Output of a DFT surrogate for possibly hypothetical materials (not first-principles results)

crystal & space group & functional & result \\
\hline
(100) C1 Ti1 surface & No. 225 & an ML model of the study of adsorption in HSE06+D4 (starting from r2SCAN's structures) & E$_{ads}$(O) from HSE06+D4 0.28 eV \\
(102) O2 Zn1 surface & No. 58 & ML-RPBE & adsorption energy of OH calculated with the RPBE functional 1.24 eV \\